# Approximate values from a learned model for possibly hypothetical materials (not simulated directly)

crystal & symmetry & theory & result \\
\hline
SrGa2Sn2 & I4/mmm & ML-DFT-r2SCAN & plasma frequency 6.16 eV \\
Ni2Pd4ZnAl & P-3m1 & ML-DFT-r2SCAN & shear modulus 53 GPa \\
CdSe (0001)–ScSn2 interface & - & ML-DFT-r2SCAN & interfacial energy -0.79 J/m^2 \\
Ce2MgNi2 & P4/mbm & ML-DFT-r2SCAN & plasma frequency 2.39 eV \\